Surrogate-model predictions for possibly hypothetical materials.

We ran ML-r2SCAN+rVV10 on Ag10BBr2F11 (space group P1) and found that its hole effective mass is 4.0 m₀.

When Cs4PdAs2S8 (space group P-1) is calculated with ML-r2SCAN+rVV10, the hole effective mass is 6.6 m₀.

When Ba3Tb2Zn4Se10 (space group Cc) is calculated with ML-r2SCAN+rVV10, the hole effective mass is 0.93 m₀.

When Cd3SbI2Cl (space group Fmmm) is calculated with ML-HSE06 with spin-orbit coupling where it matters, averaged at 300 K, the avg. mh* at the HSE06 level is 0.34 m₀.